According to ML-r2SCAN with HSE06's shift, melt-quenched amorphous Ge-Te-Sb (39 at.% Te and 9 at.% Sb, balance Ge) (remark: a learned potential made the glass; this method failed a lab check) has a predicted Tauc optical gap of 0.33 eV.